Estimates, from a fitted model

ML-estimated thermal conductivity [W/(m K)]
KY(MoO4)2, 3.06
Sr3Nd2B4RuSe14, 0.78
SnO0.8Se0.2, 2.10
hexagonal GaSb0.7P0.3 (No. 186), 6.4
tetragonal Zr2AlSi3 (No. 115), 23.8
NaGd(MoO4)2, 2.67
LiCl0.9F0.1, 2.61
Sr2Ir0.9Mn0.1O4, 2.01